Task: estimate the ML-r2SCAN meta-GGA result for GaZn3 in Pnma.
Answer: interband contribution to ε_2 at 3 eV 15.7

Q: What does ML-r2SCAN meta-GGA give for Sn2Co3Zr in P4/mmm?
A: The interband contribution to ε_2 at 3 eV is 16.3.

Task: estimate the ML-r2SCAN meta-GGA result for PdAgNi2Zn2Mg2 in Amm2.
Answer: interband contribution to ε_2 at 3 eV 10.6

Task: estimate the ML-r2SCAN meta-GGA result for BaSe2Zn3 in P4/mmm.
Answer: interband contribution to ε_2 at 3 eV 7.15

Task: estimate the ML-r2SCAN meta-GGA result for FeN3 in I4/mmm.
Answer: interband contribution to ε_2 at 3 eV 7.27

Task: estimate the ML-r2SCAN meta-GGA result for ordered Y2Si0.5Ge0.5Au2 in P1.
Answer: interband contribution to ε_2 at 3 eV 10.6

Task: estimate the ML-r2SCAN meta-GGA result for ordered SrMg0.2Zn0.8 in P4/mmm.
Answer: interband contribution to ε_2 at 3 eV 4.07

Q: What does ML-r2SCAN meta-GGA give for In3Ta2 in I4/mmm?
A: The interband contribution to ε_2 at 3 eV is 20.0.

Task: estimate the ML-r2SCAN meta-GGA result for Pd12AlLa3 in P4/mmm.
Answer: interband contribution to ε_2 at 3 eV 17.3

Task: estimate the ML-r2SCAN meta-GGA result for W4MnZr in F-43m.
Answer: interband contribution to ε_2 at 3 eV 21.7

Task: estimate the ML-r2SCAN meta-GGA result for Zn2IrCa in Cmcm.
Answer: interband contribution to ε_2 at 3 eV 9.7

Task: estimate the ML-r2SCAN meta-GGA result for AlMg2 in P63/mmc.
Answer: interband contribution to ε_2 at 3 eV 5.88

Task: estimate the ML-r2SCAN meta-GGA result for La2Ir3CuNb4 in P-6m2.
Answer: interband contribution to ε_2 at 3 eV 18.2

Task: estimate the ML-r2SCAN meta-GGA result for Ta5Zn in Cmmm.
Answer: interband contribution to ε_2 at 3 eV 15.8

Q: What does ML-r2SCAN meta-GGA give for Sn3Pt4MgSr2 in Pmm2?
A: The interband contribution to ε_2 at 3 eV is 7.25.

Q: What does ML-r2SCAN meta-GGA give for Ni4ThB4 in I41/acd?
A: The interband contribution to ε_2 at 3 eV is 11.9.

Task: estimate the ML-r2SCAN meta-GGA result for Ni4LaCaB4 in P4/mmm.
Answer: interband contribution to ε_2 at 3 eV 9.3

Task: estimate the ML-r2SCAN meta-GGA result for Zr3AuSr2 in Fmmm.
Answer: interband contribution to ε_2 at 3 eV 8.8

Task: estimate the ML-r2SCAN meta-GGA result for In3Ag2 in P-3m1.
Answer: interband contribution to ε_2 at 3 eV 6.65

Q: What does ML-r2SCAN meta-GGA give for Mo2V3Nb2 in P-3?
A: The interband contribution to ε_2 at 3 eV is 21.2.

Q: What does ML-r2SCAN meta-GGA give for Ag3Mg3Ca4Sr6 in P-6?
A: The interband contribution to ε_2 at 3 eV is 2.63.

Task: estimate the ML-r2SCAN meta-GGA result for CoRu5Sn2 in Pbam.
Answer: interband contribution to ε_2 at 3 eV 18.4

Q: What does ML-r2SCAN meta-GGA give for Co4ScYB4 in P4/mmm?
A: The interband contribution to ε_2 at 3 eV is 10.4.

Task: estimate the ML-r2SCAN meta-GGA result for SnTiScN in P-6m2.
Answer: interband contribution to ε_2 at 3 eV 12.0